Neural-network predictions for known or invented materials.

Sc6Al23Ge in Fm-3m
functional: ML-DFT (r2SCAN)
unscreened plasma frequency: 3.33 eV

Ti-Fe-Ni compound Ti4FeNi3 in P4/mmm, pair of Fe_Ti and Ti_Fe antisite defects, charge: 0
functional: ML-DFT (r2SCAN)
antisite pair formation energy (nearby sites): 0.33 eV